Surrogate-model predictions

- wurtzite GaN, nearest-neighbor pair of a cobalt interstitial and zinc at a gallium site: ML-HSE06 fixed-charge binding energy (q = 0) 0.8 eV
- sinoite (Si2N2O), Te-on-O substitution with a single In atom replacing Si as its nearest neighbour: ML-HSE06 energy gain upon In_Si(+1) + Te_O(+2) → In_Si–Te_O(+3) 3.02 eV
- β-Si3N4, C on N's site next to Zn on Si's site: surrogate HSE06 binding energy (positive if they attract) (C_N(+1) + Zn_Si(0) → C_N–Zn_Si(+1)) 1.95 eV
- bixbyite Sc2O3, I-on-O substitution adjacent to interstitial Fe: ML-HSE06 fixed-charge binding energy (q = +2) -0.05 eV
- silicon, nearest-neighbor pair of interstitial Cl and Zn in place of one Si atom: ML-predicted HSE06 fixed-charge binding energy for Zn_Si(-2) + Cl_i(+1) → Zn_Si–Cl_i(-1) 1.51 eV
- bixbyite In2O3, one Ge atom in place of a host In atom with the Cu interstitial as its nearest neighbour: surrogate HSE06 pair binding energy at total charge +3 -0.39 eV
- cuprite (Cu2O), N substituting for O immediately neighbouring Hf occupying one Cu site: ML-HSE06 charge-conserving binding energy for Hf_Cu(+1) + N_O(0) → Hf_Cu–N_O(+1) 0.47 eV
- rutile SnO2, substitutional Ag on the Sn site and Nb at a site normally held by Sn side by side: ML-HSE06 binding energy (positive if they attract) (Ag_Sn(-1) + Nb_Sn(+1) → Ag_Sn–Nb_Sn(0)) 1.06 eV